Surrogate-model predictions

compound, method, remark, work of separation [J/m²]
Ir (001) on Ti-ended Ti2SC (0001), estimated r2SCAN+rVV10, "this method has passed no lab check, and failed one on pairs that react", 6.68